ML-r2SCAN+rVV10 gives a dilute Cr solute in Au in R-3m a solution energy E_sol (elemental solute reference) of -0.08 eV.
ML-r2SCAN meta-GGA predicts that a (10-1) slab of lanthanum tantalate in C2/c, monoclinic (from the bulk band edges) has a valence band maximum below the vacuum level of 6.61 eV.
ML-r2SCAN+rVV10 predicts that non-crystalline In–Sn–Ga–O (21.8 at.% In, 8.8 at.% Sn, 7.6 at.% Ga and 61.8 at.% O) (remark: a learned potential made the glass) has an E of 114 GPa.
ML-r2SCAN meta-GGA gives BAs (001) contacted by Pd3B an interfacial energy of 0.61 J m-2.